GaCl (space group I-42d)
functional: ML-HSE06+D3
formation energy: -0.74 eV/atom

manganese in titanium at 650 K
functional: ML-r²SCAN
ΔG_seg (bulk → GB): -0.17 eV

AlNbO3 (space group P63/mmc)
functional: ML-r2SCAN+rVV10
predicted band gap: 1.13 eV

ScPdPt2 (space group R-3m)
functional: ML-r²SCAN
incompressibility: 194 GPa

rhombohedral Sr2ScTeO6 (space group R-3)
functional: ML-r²SCAN
predicted band gap: 0.00 eV

orthorhombic RbSnCl3 (space group Cmmm), (120) slab
functional: ML-r2SCAN+rVV10
surface formation energy: 0.17 J/m2

tetragonal TmTe (space group I4_1md)
functional: ML-r2SCAN, quasi-harmonic to first order
mean linear thermal expansion coefficient at 300 K from r2SCAN: 12.5 ×10⁻⁶ K⁻¹

triclinic CsBa4Al3N6 (space group P-1)
functional: ML-r²SCAN
modulus of rigidity: 26.0 GPa

stack with a mixed oxide of molybdenum (50%) and zirconium (50%) between amorphous SiO2 and amorphous HfO2
functional: ML-r²SCAN
remark: a learned potential made the glass; this method failed a lab check; the HfO2 is largely crystalline
shift in threshold voltage: -0.177 V

InGaAs (In fraction 0.8125)/SiGe (Ge fraction 0.875), coherently strained to (001)-oriented AlP
functional: ML-HSE06 + SOC
remark: this method failed a lab check
CBM of Si0.125Ge0.875 relative to In0.8125Ga0.1875As: 0.51 eV

lithium in copper at 500 K
functional: ML-r²SCAN
ΔG_seg (bulk → GB): -0.25 eV

MgSe/CdMgSe (Cd fraction 0.125), coherently strained to (001)-oriented InP
functional: ML-HSE06 + SOC
remark: this method failed a lab check
CBM of Cd0.125Mg0.875Se relative to MgSe: -0.22 eV